Values estimated by a neural network for known or invented materials

| Compound | Symmetry | Functional | Hole polaron effective mass [m_e] |
|---|---|---|---|
| K₂Se₂ (potassium diselenide) | P6₃/mmc, #194 | ML-r2SCAN+rVV10 and r2SCAN | 4.4 |
| NaScGeS₄ | Pnma, #62 | ML-r2SCAN+rVV10 and r2SCAN | 1.63 |
| Th₃TiO₈ | I-42m, #121 | ML-DFT (r2SCAN) | 5.6 |
| ScRuNOF₆ | Cm, #8 | ML-DFT (r2SCAN) | 18.0 |
| BNSe | P1, #1 | ML-r2SCAN+rVV10 and r2SCAN | 0.81 |
| AgGaGeS4 | I-4 | ML-DFT (r2SCAN) | 1.91 |
| Zr₃TiO₈ | I-42m, #121 | ML-DFT (r2SCAN) | 4.5 |
| Al₂₀Po₃Te₉P₁₂ | P2₁/c, #14 | ML-DFT (r2SCAN) | 0.81 |
| K₃NbSn₅Se₄S₅ | R3m, #160 | ML-DFT (r2SCAN) | 1.20 |
| C₁₀H₉N₃ | P-1, #2 | ML-DFT (r2SCAN) | 6.0 |
| Sr3MgSiN4 | Pnna | ML-DFT (r2SCAN) | 3.43 |
| C10H10O5Pb | P-1 | ML-r2SCAN+rVV10 and r2SCAN | 9.8 |
| MgSi3S7 | P-1 | ML-DFT (r2SCAN) | 3.51 |
| Y₄O₄Se₃ | Amm2, #38 | ML-DFT (r2SCAN) | 1.02 |
| Rb₂CdSiSe₂S₂ | Fmm2, #42 | ML-DFT (r2SCAN) | 3.11 |
| Na5Ag3S4 | Pccm | ML-DFT (r2SCAN) | 1.90 |